Machine-learning estimates, not calculations

We ran estimated r2SCAN+rVV10 on the Pmmn RuB2 (001)/Fd-3m Si (100) interface (remark: this method failed a lab check: work of separation) and found that its work of interfacial separation is 3.22 J/m^2.
We ran estimated r2SCAN+rVV10 on the P4/mmm TiAl (001)/Fm-3m NiSi2 (110) interface and found that its work of interfacial separation is 4.07 J/m^2.
We ran estimated r2SCAN+rVV10 on the Pnma SrHfO3 (010)/I-4 ZnGa2Se4 (001) interface and found that its work of interfacial separation is 1.28 J/m^2.
When the Pnma Ru2Si (100)/P2/c LuTaO4 (11-1) interface is calculated with estimated r2SCAN+rVV10 (remark: this method failed a lab check: work of separation), the work of interfacial separation is 1.43 J/m^2.
When the Pm-3m TiTc (100)/Fm-3m Ir2P (100) interface is calculated with estimated r2SCAN+rVV10, the work of interfacial separation is 5.4 J/m^2.
When I4/mcm Pt3Ge(211) on P63/mmc Zr(10-10) is calculated with estimated r2SCAN+rVV10, the work of interfacial separation is 4.95 J/m^2.
When the Fm-3m Th (111)/Pnma PtGe (101) interface is calculated with estimated r2SCAN+rVV10, the work of interfacial separation is 3.21 J/m^2.
We ran estimated r2SCAN+rVV10 on Pm-3m Pd3Sn(111) on R-3 ScCl3(0001) (remark: this method failed a lab check: work of separation) and found that its work of interfacial separation is 0.31 J/m^2.
When P213 RhSi(110) on F-43m BAs(110) is calculated with estimated r2SCAN+rVV10 (remark: this method failed a lab check: work of separation), the work of interfacial separation is 2.11 J/m^2.
When Fd-3m Bi2Ru2O7(100) on P63mc AlN(11-20) is calculated with estimated r2SCAN+rVV10 (remark: this method failed a lab check: work of separation), the work of interfacial separation is 2.23 J/m^2.
We ran estimated r2SCAN+rVV10 on the Im-3m Mo (110)/P63/mmc AlTi4N3 (0001) interface and found that its work of interfacial separation is 5.78 J/m^2.
When the Cmc21 Ge2ON2 (010)/P42/mnm MgTa2O6 (101) interface is calculated with estimated r2SCAN+rVV10, the work of interfacial separation is 1.72 J/m^2.
We ran estimated r2SCAN+rVV10 on the Pm-3m MgAg (110)/Pnma NdRhO3 (001) interface (remark: this method failed a lab check: work of separation) and found that its work of interfacial separation is 2.6 J/m^2.
When the Pnnm NiSb2 (010)/P63/mmc Ti (0001) interface is calculated with estimated r2SCAN+rVV10, the work of interfacial separation is 3.12 J/m^2.
When the Pm-3m TiRu (100)/P63/m Nb3Se4 (11-20) interface is calculated with estimated r2SCAN+rVV10, the work of interfacial separation is 2.28 J/m^2.
When P63/mmc Pt2Si3(0001) on Pm-3m YB6(111) is calculated with estimated r2SCAN+rVV10, the work of interfacial separation is 2.07 J/m^2.
When I4/mmm Pt2Si(100) on P42/mnm MgH2(100) is calculated with estimated r2SCAN+rVV10 (remark: this method failed a lab check: work of separation), the work of interfacial separation is 1.75 J/m^2.
We ran estimated r2SCAN+rVV10 on the Pm-3m AuZn (111)/P-3m1 HfS2 (0001) interface (remark: this method failed a lab check: work of separation) and found that its work of interfacial separation is 0.63 J/m^2.
We ran estimated r2SCAN+rVV10 on the Cmcm YGe (001)/Cmc21 Sr2Nb2O7 (010) interface (remark: this method failed a lab check: work of separation) and found that its work of interfacial separation is 1.25 J/m^2.
When Fm-3m ThP(100) on Pnma BaCu2S2(100) is calculated with estimated r2SCAN+rVV10 (remark: this method failed a lab check: work of separation), the work of interfacial separation is 1.83 J/m^2.
We ran estimated r2SCAN+rVV10 on the Fm-3m BaF2 (111)/F-43m AlP (110) interface and found that its work of interfacial separation is 1.09 J/m^2.
When the Pm-3m VIr3 (110)/Im-3m W (100) interface is calculated with estimated r2SCAN+rVV10, the work of interfacial separation is 5.97 J/m^2.
We ran estimated r2SCAN+rVV10 on P63/mmc C(0001) on Fm-3m HfN(100) and found that its work of interfacial separation is 0.79 J/m^2.
We ran estimated r2SCAN+rVV10 on the Cmcm CrB (010)/P63/mcm Nb5N6 (10-10) interface and found that its work of interfacial separation is 4.14 J/m^2.
We ran estimated r2SCAN+rVV10 on Zr(0001) on Pd2Si(0001) (Fe2P structure) (remark: this method has passed no lab check, and failed one on pairs that react) and found that its work of separation (WoS) is 3.8 J/m^2.
When the P63/mmc BaNiO3 (11-20)/P42/mnm ZnSb2O6 (100) interface is calculated with estimated r2SCAN+rVV10, the work of interfacial separation is 0.92 J/m^2.
When the Fm-3m Li2S (110)/Pnnm RuP2 (101) interface is calculated with estimated r2SCAN+rVV10, the work of interfacial separation is 0.92 J/m^2.
When the P63/mmc AlTi4N3 (0001)/Fm-3m CaO (100) interface is calculated with estimated r2SCAN+rVV10 (remark: this method failed a lab check: work of separation), the work of interfacial separation is 0.94 J/m^2.
When Fm-3m Cu(110) on I4/mcm Zr2Si(101) is calculated with estimated r2SCAN+rVV10, the work of interfacial separation is 3.29 J/m^2.
When the Pm-3m TiTc (110)/Cmce CoGe2 (201) interface is calculated with estimated r2SCAN+rVV10, the work of interfacial separation is 4.07 J/m^2.
When the P3121 Te (10-10)/R-3m GeSb2Te4 (0001) interface is calculated with estimated r2SCAN+rVV10, the work of interfacial separation is 0.24 J/m^2.
When the Pnma FeB (110)/Fm-3m Cs2PbCl6 (110) interface is calculated with estimated r2SCAN+rVV10 (remark: this method failed a lab check: work of separation), the work of interfacial separation is 0.9 J/m^2.